Calculated results with some random noise added

| crystal | symmetry | system | functional | remark | result |
|---|---|---|---|---|---|
| wurtzite zinc oxide | P6₃mc, No. 186 | substitutional chlorine on the oxygen site complexed with substitutional indium on the zinc site (Cl_O–In_Zn) | approximate HSE06 hybrid DFT | - | pair binding energy (EF at the CBM, positive = bound) -0.38 eV |
| ferroelectric orthorhombic hafnium oxide | - | substitutional tantalum on the hafnium site complexed with substitutional yttrium on the hafnium site (Ta_Hf–Y_Hf) | approximate HSE06 hybrid DFT | some electrons of Ta_Hf–Y_Hf(-6) may be the host's own; Ta_Hf–Y_Hf(-6) may not be converged; some electrons of Ta_Hf(-5) may be the host's own; Ta_Hf(-5) may not be converged | pair binding energy ((Ta_Hf–Y_Hf)[6-] formed from Ta_Hf[5-] + Y_Hf[-], positive = bound) -0.16 eV |